According to ML-r2SCAN with HSE06's shift, amorphous 29.4Al$_2$O$_3$-52.9GeO$_2$-17.6Bi$_2$O$_3$ (mol%) (remark: a learned potential made the glass; this method failed a lab check) has an estimated Tauc gap of 4.3 eV.
According to ML-r2SCAN with HSE06's shift, amorphous 60Al$_2$O$_3$-30.5Nb$_2$O$_5$-9.5SiO$_2$ (mol%) (remark: a learned potential made the glass; this method failed a lab check) has an estimated Tauc gap of 4.4 eV.